Machine-learning estimates for possibly hypothetical materials:

When a-Y13.9Ge12.7Al10.9O62.5 is calculated with an ML model of a learned potential, the mass density ρ_m is 4.14 g/cc.

When Al15Ga4La5Sc (space group I4mm) is calculated with ML-DFT-r2SCAN, the shear elastic modulus is 37.9 GPa.

We ran ML-r2SCAN with HSE06 band edges on an indium-site vacancy in In7N8Y (space group Cm) (remark: further charges may be stable) and found that its (0/-) level relative to the valence band maximum is 1.21 eV.

We ran ML-r2SCAN with HSE06 band edges on interstitial O in Gd3Np2In9O24 (space group R-3) (in the growth that favours it most) (remark: further charges may be stable) and found that its E_form (E_F at midgap) is 2.10 eV.

We ran ML-DFT-HSE06 on a substitutional europium impurity at the bismuth site in AlBiNa2Te4 (space group I-42m) (remark: further charges may be stable) and found that its (0/-) level relative to the valence band maximum is 0.51 eV.

When Hf2PbS6Sr (space group Pmn21) is calculated with ML-HSEsol, the optical dielectric constant is 7.88.

When La3ThO5N (space group P21/m) is calculated with ML-DFT-HSE06, the optical dielectric constant is 4.53.

We ran ML-HSE06 with spin-orbit coupling on Cu5O8V2 (space group P-1) and found that its predicted energy gap is 1.58 eV.